{"formula": "GaSb₀.₈₇₅As₀.₁₂₅–In₀.₄₃₇₅Al₀.₅₆₂₅As₀.₆₂₅Sb₀.₃₇₅ heterointerface, strained to AlAs₀.₂₅Sb₀.₇₅ (001)", "xc": "ML-HSE06+SOC", "remark": "this method failed a lab check", "valence band step from the second layer to the first layer [eV]": 0.52}
{"formula": "orthorhombic InVO₄", "case": "Zn at the In position (Zn_In), under the most favorable growth conditions for the defect", "xc": "ML-r²SCAN with HSE06 band edges", "remark": "further charges may be stable", "energy of defect formation with the Fermi level at the gap centre [eV]": 0.83}
{"formula": "amorphous Te56Nb39Al5 oxide", "xc": "ML-r2SCAN", "remark": "a learned potential made the glass", "static dielectric constant ε0": 23.6}
{"formula": "CuGaS₂(110) grown on Te(10-10)", "xc": "ML-r²SCAN+rVV10 with HSE06 band edges", "valence band step from the substrate to the film [eV]": -0.69}
{"formula": "amorphous Al58Si36Bi6 oxide", "xc": "ML-r²SCAN with HSE06's shift", "remark": "a learned potential made the glass; this method failed a lab check", "predicted optical band gap (Tauc) [eV]": 5.18}
{"formula": "orthorhombic MnMo₆Co₅", "sg": "Cmmm", "case": "(130)-oriented surface", "xc": "ML-r2SCAN", "workfunction [eV]": 4.39}
{"formula": "alpha-BaSn(PO₄)₂", "case": "Al at the Sn position (Al_Sn)", "xc": "ML-HSE06", "remark": "further charges may be stable", "(+1/0) donor level above the valence band [eV]": 0.38}
{"formula": "triclinic Rb₃ReO₅", "sg": "P-1", "xc": "ML-r²SCAN0", "remark": "without LO-TO splitting", "highest phonon wavenumber at q = 0 (without LO–TO splitting) [cm^-1]": 936}
{"formula": "elpasolite Rb₂NaScF₆", "case": "native F interstitial (Fᵢ)", "xc": "ML-r²SCAN with HSE06 band edges", "remark": "further charges may be stable", "(0/−1) acceptor level above the valence band [eV]": 2.99}
{"formula": "amorphous ZrO₂–ZnCu interface", "xc": "ML-r2SCAN", "remark": "a learned potential made the glass", "rigid work of separation [J/m2]": 0.97}
{"formula": "Ru(0001) on a CaMoO₄(112) substrate", "xc": "ML-r²SCAN+rVV10", "remark": "this method failed a lab check", "separation work [J/m2]": 1.07}
{"formula": "monoclinic NaHSeO₄", "sg": "P2₁/c", "case": "Na-on-Se antisite (Na_Se)", "xc": "ML-r²SCAN with HSE06 band edges", "remark": "further charges may be stable", "(+1/0) donor level above the valence band [eV]": 2.21}
{"formula": "rhombohedral CsSc₄O₂N₃", "sg": "R-3m", "xc": "ML-r²SCAN+rVV10", "bulk modulus B [GPa]": 151}
{"formula": "rhombohedral H₃PO₄", "sg": "R3", "xc": "ML-r2SCAN", "electronic contribution to the dielectric constant": 2.24}
{"formula": "a-Si–Y–Al–O (20.1 at.% Si, 9.7 at.% Y, 6.1 at.% Al and 64 at.% O)", "xc": "ML-HSE06", "remark": "a learned potential made the glass", "predicted bandgap energy with band tails included [eV]": 5.78}
{"formula": "monoclinic Gd₃Hf₂N₄", "sg": "C2/m", "xc": "ML-r2SCAN", "bulk modulus B [GPa]": 159}